| formula | symmetry | case | method | result |
|---|---|---|---|---|
| Sc2Rh | P63mc | - | ML-r²SCAN+rVV10 | imaginary part of the dielectric constant due to interband transitions at 1.5 eV 23 |
| Ba₂Ca₂SbPO | P-1, #2 | at 300 K | ML-r²SCAN+rVV10 | heat capacity at constant volume (Cv) 1.4 MJ/(m³ K) |